# Neural-network predictions

We ran ML-DFT (r2SCAN) on the (100) surface of ScHf4TaGe4 (P4/m) and found that its DFT-r2SCAN adsorption energy of atomic hydrogen is -1.22 eV.
When Zr₂Nb₅BN₃(110) surface (I2₁2₁2₁) is calculated with ML-DFT (r2SCAN), the DFT-r2SCAN adsorption energy of atomic hydrogen is -1.21 eV.
We ran ML-RPBE on Sc₆Bi₅Te(112̄1) surface (P6̄2m) and found that its DFT (RPBE) adsorption energy for N* is -0.56 eV.
When the (20-1) surface of Ni6Ir15Cu2Au4 (C2/m) is calculated with ML-RPBE, the DFT (RPBE) adsorption energy for N* is 1.30 eV.
We ran ML-DFT (r2SCAN) on the (10-3) surface of FeSc2TaS6 (P21/m) and found that its DFT-r2SCAN adsorption energy of atomic hydrogen is 0.09 eV.
When Zn₁₃Ir₂(12̄1) surface (P1̄) is calculated with an ML model of the study of adsorption in HSE06 (starting from r2SCAN's structures), the energy of adsorption of H₂O from the Heyd–Scuseria–Ernzerhof (HSE06) functional is -0.38 eV.
When CrCo₆Al₅(081) surface (Cmmm) is calculated with ML-RPBE, the DFT (RPBE) adsorption energy for N* is -0.88 eV.
We ran ML-RPBE on Er₂Be₂V₂SiO₉(001) surface (P2) and found that its DFT (RPBE) adsorption energy for H* is -0.38 eV.
When Ru₃Te₂(112̄6) surface (R3̄m) is calculated with ML-RPBE, the RPBE adsorption energy of CO is -1.39 eV.
We ran an ML model of the study of adsorption in HSE06+D4 (starting from r2SCAN's structures) on the (100) surface of Li4RaB2N4 (C2/c) and found that its H₂O adsorption energy (HSE06+D4) is -0.88 eV.
When NiPt₆Ge(112) surface (I4/mmm) is calculated with ML-RPBE, the DFT (RPBE) adsorption energy for H* is -0.39 eV.
We ran ML-RPBE on Rh₃Be(101) surface (Pnma) and found that its DFT (RPBE) adsorption energy for O* is -0.05 eV.
We ran an ML model of the study of adsorption in HSE06 (starting from r2SCAN's structures) on MgZr₂Pd₃(0001) surface (P3̄m1) and found that its hydrogen adsorption energy calculated with the HSE06 hybrid functional is -0.40 eV.
When Mn₂Pt₃Al(110) surface (Cmmm) is calculated with ML-RPBE, the DFT (RPBE) adsorption energy for O* is -0.09 eV.
When La₃NiAlO₇(112̄0) surface (P6₃) is calculated with ML-RPBE, the DFT (RPBE) adsorption energy for C* is 4.34 eV.
When the (10-1) surface of BiIn2SbTe4 (P2/m) is calculated with ML-RPBE, the DFT (RPBE) adsorption energy for H* is 0.79 eV.
When La₁₁Co₄In₉(201̄) surface (P2/m) is calculated with ML-RPBE, the RPBE adsorption energy of CO is -1.62 eV.
We ran ML-RPBE on CoAu₇Bi₄Sb₁₂(011̄2) surface (R3̄) and found that its DFT (RPBE) adsorption energy for S* is -0.10 eV.
We ran ML-RPBE on ordered Ta₀.₈Nb₀.₂Pd(510) surface (C2/m) and found that its DFT (RPBE) adsorption energy for H* is -0.73 eV.
We ran an ML model of the study of adsorption in HSE06 (starting from r2SCAN's structures) on RaSnS₃(101̄) surface (C2/c) and found that its energy of adsorption of CO from the Heyd–Scuseria–Ernzerhof (HSE06) functional is -0.20 eV.
We ran an ML model of the study of adsorption in HSE06+D4 (starting from r2SCAN's structures) on FeAs₂Ge₂(001) surface (Pmma) and found that its OH adsorption energy (HSE06+D4) is -0.01 eV.
When PaGe(111) surface (Fm3̄m) is calculated with an ML model of the study of adsorption in HSE06+D4 (starting from r2SCAN's structures), the OH adsorption energy (HSE06+D4) is -2.28 eV.
We ran ML-RPBE on the (100) surface of PrRh2Ge4 (Pnma) and found that its RPBE adsorption energy of CO is -1.00 eV.
We ran an ML model of the study of adsorption in HSE06 (starting from r2SCAN's structures) on Y₃CoAg₂(201) surface (Cmmm) and found that its energy of adsorption of OH from the Heyd–Scuseria–Ernzerhof (HSE06) functional is -2.19 eV.